Provenance: each value below was estimated by a machine-learned model emulating the named method, and none was calculated or measured. Some random noise has been added.

We consider the O interstitial at the buried interface of Na-covered Si(001) (remark: an idealized interface), for which the ML-r2SCAN interfacial segregation energy is -1.7 eV.
The ML-r2SCAN prediction for the interfacial segregation energy (energy at the preferred interface site, taking the semiconductor interior as zero) of one W atom in an interstitial position at the interface that Ge(001) forms with MgGa2 (remark: an idealized interface) is about -3.4 eV.
The best-site segregation energy (interface minus semiconductor interior) obtained with ML-r2SCAN for the Co interstitial at the interface between NbIr and Si(110) (remark: an idealized interface) is -1.8 eV.
Turning to the Ni interstitial where Li meets SiGe(110) (remark: an idealized interface), the ML-r2SCAN segregation energy (final minus initial energy as the dopant leaves the semiconductor interior for the best interface site) amounts to -0.8 eV.
We consider PdCu3 on SiGe(110) with Be at a site normally held by Si at the interface (remark: an idealized interface), for which the ML-r2SCAN segregation energy (minimum dopant energy over interface sites minus its energy within the semiconductor) is -1.0 eV.
Going by ML-r2SCAN, the minimum segregation energy (interface minus semiconductor interior, at the most favourable site) for the S_i defect at the interface that Si(111) forms with ZrGe (FeB type) (remark: an idealized interface) should be -2.38 eV.
Estimated interface segregation energy (lowest-energy interface site minus semiconductor bulk site) for Fe at an interstitial site at the Si(001) face beneath a layer of WSi2 (remark: an idealized interface) (ML-r2SCAN): about -1.7 eV.
Method: ML-r2SCAN; property: bulk-to-interface transfer energy (dopant energy at the best interface site minus that in the semiconductor); structure: an extra F atom between lattice sites at the Hf5Ge3/SiGe(110) interface (remark: an idealized interface); value: -1.9 eV.
Note on Be at a site normally held by Si at the interface of Ti2Pd3 on SiGe(110) (remark: an idealized interface): segregation energy (final minus initial energy as the dopant leaves the semiconductor interior for the best interface site) with ML-r2SCAN is about -0.84 eV.
Result for interstitial Pd in the interfacial region of amorphous Si0.7Ge0.3O2/Si(001) (remark: an idealized interface; a learned potential made the glass), ML-r2SCAN level, dopant segregation energy (positive if the dopant prefers the semiconductor interior to every interface site): -1.7 eV.
For an interface between Tl (hcp) and Si(001) containing one N atom in place of a host Si atom (remark: an idealized interface), ML-r2SCAN gives the segregation energy (final minus initial energy as the dopant leaves the semiconductor interior for the best interface site) as about -1.85 eV.
The ML-r2SCAN number for the dopant segregation energy of the Te-on-Si substitution at the interface that Si(001) forms with Yb (remark: an idealized interface) is -3.00 eV.
The ML-r2SCAN data give the segregation energy (energy change on moving the dopant from inside the semiconductor to its most stable interface site) for C occupying one Si site at the plane of contact between Ta2AlC and Si(001) (remark: an idealized interface) as about -1.1 eV.
Here the segregation energy (best interface site versus semiconductor bulk, negative values favour pile-up) for interstitial Zn at the boundary between Ge(001) and a film of Y3Si5 (remark: an idealized interface) is given by ML-r2SCAN as about -2.55 eV.
As for Mo at an interstitial site at the interface between Bi (arsenic type) and Si(111) (remark: an idealized interface), the segregation energy per atom (most stable interface position minus a position inside the semiconductor) with ML-r2SCAN comes out at -0.7 eV.
In the ML-r2SCAN description of one Ru atom in an interstitial position where WB2 meets Si(111) (remark: an idealized interface), the segregation energy (minimum dopant energy over interface sites minus its energy within the semiconductor) is -2.6 eV.
Result for the Cr interstitial located at the Si(111)/Ir2Si boundary (remark: an idealized interface), ML-r2SCAN level, interface segregation energy (referenced to the dopant inside the semiconductor, negative if the best interface site attracts it): -2.0 eV.
ML-r2SCAN segregation energy (minimum dopant energy over interface sites minus its energy within the semiconductor) for the VSn2/Ge(111) interface with an interstitial Zr atom (remark: an idealized interface): -2.15 eV.
